At the ML-HSE06 level, the Mg_Al defect in AlPS4 (P-42c) (remark: further charges may be stable) shows a (−/0) CTL above the VBM of 0.78 eV.